{"formula": "CdZnS4", "sg": "P-4, tetragonal", "case": "Cd_Zn, growth conditions most conducive to defect formation", "xc": "ML-r2SCAN with HSE06 band edges", "remark": "further charges may be stable", "formation energy (E_F = E_g/2) [eV]": 0.06}
{"formula": "Cu(111) in contact with Ga2O3(0001) (corundum structure)", "xc": "ML-r2SCAN+rVV10 with HSE06 band edges", "electron barrier height [eV]": 1.96}
{"formula": "ScV2C2(02-21) slab", "sg": "R-3m, rhombohedral", "xc": "ML-DFT (r2SCAN)", "surface energy γ [J/m2]": 2.07}
{"formula": "Im-3m Mo(110) on P212121 KAs(001)", "xc": "ML-r2SCAN+rVV10 with HSE06 band edges", "remark": "this method failed a lab check", "electron barrier height [eV]": 0.94}
{"formula": "SrInIO6", "sg": "P-31c, trigonal", "xc": "ML-DFT (r2SCAN)", "bulk modulus K [GPa]": 91}
{"formula": "arsenic(III) telluride", "sg": "I2_13, cubic", "case": "migration of the As vacancy, ion charge: 3, path: the easiest", "xc": "ML-HSE06 on a learned potential's paths", "E_mig [eV]": 0.66}
{"formula": "Zr2SnO6", "sg": "P4_2/mnm, tetragonal", "xc": "ML-DFT (r2SCAN)", "bulk modulus K [GPa]": 212}
{"formula": "Pa3Ni3H", "sg": "R32, rhombohedral", "xc": "ML-DFT (r2SCAN)", "bulk modulus K [GPa]": 137}
{"formula": "hexagonal WC(10-10)/tetragonal CuGaS2(101) interface", "xc": "ML-r2SCAN+rVV10", "remark": "this method failed a lab check", "interfacial work of separation [J/m2]": 1.26}
{"formula": "LaRhPt2Si", "sg": "P4mm, tetragonal", "xc": "ML-DFT (r2SCAN)", "formation energy per atom [eV/atom]": -1.11}
{"formula": "In4GeAs2Se", "sg": "I-4", "xc": "ML-r2SCAN+rVV10", "formation energy per atom [eV/atom]": -0.31}
{"formula": "Cs2H9C11N19", "sg": "Pc, monoclinic", "xc": "ML-DFT (r2SCAN)", "ε_elec from r2SCAN": 2.56}